A fitted model's guesses for known or invented materials.

When a-Ge$_{22}$Te$_{38}$Se$_{40}$ (at.%) is calculated with ML-r2SCAN+rVV10 (remark: a learned potential made the glass), the formation energy E$_f$ is -0.06 eV atom⁻¹.

When Nb$_3$VO$_6$(SO$_4$)$_4$ in P$\bar{1}$ is calculated with ML-r2SCAN+rVV10, the estimated bandgap is 2.01 eV.

When a ScRh$_3$/β-Ga$_2$O$_3$ (001) stack is calculated with ML-r2SCAN with HSE06 band edges (remark: this method failed a lab check), the φ$_{Bn}$ is 0.07 eV.

When Tl4La3BiO8 in R-3m is calculated with ML-r2SCAN+rVV10, the m$_h$ is 0.70 m0.

We ran ML-r2SCAN on a learned potential's paths on lead hopping between interstitial positions in PZT 25/75 (Pb$_4$ZrTi$_3$O$_{12}$) in I4mm (ion charge: 2, path: the easiest) and found that its migration energy is 0.10 eV.

When Ge$_2$H$_2$KN$_9$ in P2$_1$/c is calculated with ML-r2SCAN+rVV10, the m$_h$ is 7.7 m0.

When a P6$_3$/mmc Ti$_2$AlC (0001)/P$\bar{3}$m1 CaMg$_2$Bi$_2$ (0001) stack is calculated with ML-r2SCAN+rVV10 with HSE06 band edges (remark: this method failed a lab check), the φ$_{Bn}$ is 0.11 eV.

We ran ML-r²SCAN on Zr6V9Ga2Si7 in P63/mmc and found that its plasma frequency is 1.70 eV.

We ran ML-r²SCAN on Ti3Cu4 on AlP(001) and found that its interface energy is -0.04 J/m2.

When Ti3Cu5PdSn in I-4m2 is calculated with ML-r²SCAN, the compression modulus is 151 GPa.

We ran ML-DD-RSH-CAM on niobium-site tungsten ($\mathrm{W_{Nb}}$) in GeNbO$_4$ in P$\bar{1}$ (remark: further charges may be stable) and found that its (0/−1) thermodynamic transition level above the valence band edge is 2.96 eV.

When MgZnIn$_4$Se$_8$ in F$\bar{4}$3m is calculated with ML-r2SCAN+rVV10, the G is 22.3 GPa.

We ran ML-HSE on the (100) PuP$_5$ surface in P2$_1$/m (from the bulk band edges) and found that its E$_{vac}$ − E$_{VBM}$ is 4.68 eV.

We ran ML-r2SCAN+rVV10 with HSE06 band edges on Fd$\bar{3}$m Si (100) grown on R$\bar{3}$m Bi$_2$Te$_2$S (0001) and found that its E$_v$(Si) - E$_v$(Bi$_2$Te$_2$S) is 0.33 eV.

When the (114) GdBiAl$_2$O$_6$ surface in Imm2 (from the bulk band edges) is calculated with ML-HSE, the E$_{vac}$ − E$_{VBM}$ is 6.99 eV.

When the (001) Be$_4$MnO$_5$ surface in P2$_1$ is calculated with ML-RPBE, the E$_{ads}$ of OH (RPBE) is -0.04 eV.

When a-B$_{53}$C$_{29}$N$_{12}$Si$_6$ (2.797 g/cm3) is calculated with ML-r²SCAN (remark: a learned potential made the glass), the static dielectric constant is 13.5.

When a TiRe/β-Ga$_2$O$_3$ (001) stack is calculated with ML-r2SCAN with HSE06 band edges (remark: this method failed a lab check), the φ$_{Bn}$ is -0.11 eV.

We ran ML-r²SCAN on an Y$_2$In/Ge (110) stack and found that its interface energy is -1.39 J/m2.

When monolayer arsenene/Zn (0001) is calculated with ML-r2SCAN+rVV10, the unrelaxed work of separation W$_{sep}$ is 0.47 J/m2.

We ran ML-r²SCAN on amorphous La48Hf43Co9 oxide (remark: a learned potential made the glass) and found that its static dielectric constant is 22.2.

When Ti2AlN on BP(110) is calculated with ML-r²SCAN, the interface energy is -0.22 J/m2.

When CaNiO$_2$ in Pnma is calculated with ML-HSE, the estimated bandgap is 3.79 eV.

We ran ML-r²SCAN on ScYO3 in P-4 and found that its estimated bandgap is 4.73 eV.